Estimated by a model fitted to DFT

Within ML-estimated HSE06, I on N's site next to O on N's site in sinoite (Si2N2O) is found to have a binding energy associated with I_N(0) + O_N(-1) → I_N–O_N(-1) of 1.31 eV.